{"formula": "La12B2In3", "sg": "I4/mmm", "xc": "ML-r²SCAN", "E_form [eV per atom]": -0.27}
{"formula": "monoclinic Ag2PbHgTe3S", "sg": "Cm, #8", "case": "(010) face", "xc": "ML-r2SCAN+rVV10", "work function φ [eV]": 5.13}
{"formula": "β-AlGaO3/β-Al0.5In0.25Ga1.25O3 on β-Al0.75Ga1.25O3(010)", "xc": "an ML model of a dielectric-dependent hybrid + spin-orbit coupling", "remark": "this method failed a lab check", "valence band offset ΔEv (positive if lower in the second layer) [eV]": -0.14}
{"formula": "amorphous Si36Al27Ge26P11 oxide", "xc": "ML-r²SCAN", "remark": "a learned potential made the glass", "static dielectric constant ε0": 5.05}
{"formula": "MgIn deposited on Si(111), with segregated Se", "xc": "ML-r2SCAN with HSE06 band edges", "remark": "this method failed a lab check", "n-SBH [eV]": 0.48}
{"formula": "rhombohedral KSmSe2", "sg": "R-3m, #166", "case": "evaluated at temperature T = 300 K", "xc": "ML-r²SCAN", "monoisotopic lattice thermal conductivity [W/m·K]": 3.8}
{"formula": "tetragonal BaAl3Zn9In", "sg": "P4/n, #85", "xc": "ML-GGA-PBEsol", "electrical resistivity at 300 K [uOhm cm]": 18.3}
{"formula": "TiP2O7", "sg": "P21", "xc": "ML-r2SCAN+U and HSE06", "total (electronic + ionic) dielectric constant": 11.4}